These calculated values have been blurred a little, so none is exact

wurtzite GaN in P63mc, Ge on Ga's site next to Mn on Ga's site / approximate HSE06 / binding energy of the complex (> 0 is attractive) for neutral pair from neutral constituents: 1.89 eV
MgO in Fm-3m, interstitial tin (Sn_i) diffusion, rock-salt, +4 charge state / approximate r²SCAN / energy barrier for three-dimensional migration: 3.3 eV
m-HfO2, F_O-Sn_Hf / approximate HSE06 / binding energy of the complex (> 0 is attractive) for Fermi level at the host's own trapped hole's level: 0.16 eV
4H-CSi, As_Si-Cl_C / approximate HSE06 (remark: As_Si–Cl_C(+4) may not be converged) / (4+/3+) defect level above the top of the valence band: 0.05 eV
alpha-Al2O3 in R-3c, C_O-N_O / approximate HSE06 / (2+/1+) defect level above the top of the valence band: 3.19 eV
HfO4Zr in Pc, O_i-O_i, compositionally ordered alloy / approximate HSE06 (remark: O_i–O_i(-4) may not be converged) / binding energy of the complex (> 0 is attractive) for O_i^{2-} + O_i^{2-} ⇌ (O_i-O_i)^{4-}: 0.69 eV
La2O3 in P-3m1, interstitial titanium (Ti_i) diffusion, hexagonal, +2 charge state, unpaired electrons: 2 / approximate r²SCAN (remark: The lowest form's or the saddle's largest moves, in the smaller cell and then in HSE06, add up to over 0.8 Å, so HSE06's value is less sure) / migration barrier in the (0 0 1) plane: 1.13 eV
wurtzite AlN, S_N-Va_N / approximate HSE06 / (0/1−) defect level above the top of the valence band: 4.83 eV